Neural-network predictions for possibly hypothetical materials (not simulated directly)

We ran ML-DFT (r2SCAN) on LaYCo2Al4 (Amm2) and found that its B_0 is 83 GPa.